Machine-learning estimates, not calculations

We ran ML-estimated r2SCAN on Cl substituting O and migrating via a O vacancy in the +3 charge state in ZrO2 in P42/nmc (tetragonal) and found that its activation energy for migration is 1.37 eV.
We ran estimated r2SCAN on Te atom at an interstitial site carrying total charge +2 in La2O3 (hexagonal) and found that its migration barrier is 1.13 eV.
We ran ML-estimated r2SCAN on S_int with charge 0 in α-Al2O3 and found that its rate-limiting migration barrier is 1.47 eV.
When interstitially diffusing Co carrying total charge +2 in SiC in F-43m (3C) is calculated with estimated r2SCAN, the migration barrier is 2.39 eV.
We ran ML-predicted r2SCAN on the interstitial Ta atom [+5] in GaP in F-43m (zinc-blende) and found that its migration barrier is 2.49 eV.
When mobile interstitial Mn [+1] in MgO (rock-salt) is calculated with surrogate r2SCAN, the activation energy for migration is 0.4 eV.